C2H5KN3Se3AsS2 (space group P-1) by ML-r²SCAN and r²SCAN+rVV10 -> static dielectric constant 7.1
Ca9Sb2As3P (space group P1, #1) by ML-r2SCAN -> static dielectric constant 18.4
NASICON-type RbZr2(AsO4)3 by ML-r2SCAN -> static dielectric constant 10.9
K2Mo3O10 (space group C2/c, #15) by ML-r2SCAN -> static dielectric constant 8.1